Estimated by a model fitted to DFT

When the iron-sodium pair (Fe_{i}–Na_{Hf}) in zircon-type HfO4Si is calculated with ML-hybrid DFT (HSE06) (remark: shallow levels aren't counted), the charge-state transition level (0/+1) referenced to the VBM is 1.39 eV. We ran ML-hybrid DFT (HSE06) on the potassium-iron pair (K_{Al}–Fe_{Al}) in wurtzite AlN [#186] (remark: shallow levels aren't counted) and found that its charge-state transition level (-3/-2) referenced to the VBM is 4.56 eV. We ran ML-hybrid DFT (HSE06) on the sodium-phosphorus pair (Na_{i}–P_{C}) in 4H-CSi (remark: shallow levels aren't counted) and found that its charge-state transition level (0/+2) referenced to the VBM is 2.95 eV. We ran ML-predicted hybrid DFT (HSE06) on a vacancy of O next to interstitial Li in monoclinic HfO2 [P21/c] (remark: shallow levels aren't counted) and found that its charge-state transition level (+1/+3) referenced to the VBM is 3.4 eV.